## orthorhombic AlMnF5 [No. 63]
ML-r2SCAN+U results
G: 43 GPa

## CsMgCl3 [Imm2]
ML-DFT-HSE06 results
predicted band gap: 6.3 eV

## orthorhombic BiPt4La6 [No. 63], V(La) migration, path: the easiest
ML-r2SCAN on a learned potential's paths results
barrier height for migration: 0.9 eV

## amorphous SiO2/HfO2 with an oxide layer of 50% Ta and 50% Zr
ML-DFT-r2SCAN results
remark: a learned potential made the glass; this method failed a lab check; the HfO2 is largely crystalline
threshold voltage shift: -0.12 V

## Zn3Hg3H2Br14 [P-1]
ML-DFT-r2SCAN results
predicted band gap: 2.5 eV

## a-Hf–Si–La–O–N (25.4 at.% Hf, 7.4 at.% Si, 6.2 at.% La, 32.9 at.% O and 28 at.% N)
ML-r2SCAN+rVV10 results
remark: a learned potential made the glass
mass density: 8.1 g/cm³

## monoclinic Nb2Zr2N3 [No. 12]
ML-DFT-r2SCAN results
electrical resistivity at 300 K: 38 μΩ cm

## rhombohedral Ti2PdAsTe2(10-11) surface [No. 166]
an ML model of the study of adsorption in HSE06+D4 (starting from r2SCAN's structures) results
energy of adsorption of hydrogen from D4-corrected HSE06: -0.2 eV

## rhombohedral Mn (elemental manganese) [No. 166], Ru in dilute solid solution
ML-r2SCAN+rVV10 results
solution energy relative to the elemental solute: -0.5 eV

## trigonal ThF8Mo3 [No. 156]
ML-DFT-r2SCAN results
predicted band gap: 1.2 eV

## orthorhombic HfAgYS4(101) surface [No. 74], from the bulk band edges
ML-DFT-r2SCAN results
ionization energy: 4.3 eV

## SrAg2Bi2 [P21/m]
ML-DFT-r2SCAN results
ħω_p: 3.7 eV

## I4/mmm Tb2O2Te(103) on Pnnm OsSb2(010), fit 2
ML-r2SCAN+rVV10 with HSE06 band edges results
remark: 4f levels left out
VBO (Tb2O2Te − OsSb2): 0.0 eV

## trigonal YBiPb2TlF5 [No. 156]
ML-rev-vdW-DF2 results
heat of formation: -2.3 eV per atom

## CaHf0.25Sn0.75O3/SrSnO3 on K0.5Ag0.5TaO3(001)
an ML model of a dielectric-dependent hybrid + SOC results
remark: this method failed a lab check
CBO (SrSnO3 − CaHf0.25Sn0.75O3): -1.1 eV

## tetragonal Zn2CuO3(001) surface [No. 129]
ML-r2SCAN+U+rVV10 results
ionization energy: 5.3 eV